Machine-learning estimates for known or invented materials (not simulated directly).

We ran ML-r2SCAN meta-GGA on a (112̄1)-oriented OsNb₃Mg₂ surface (space group #194) and found that its surface energy is 1.9 J/m².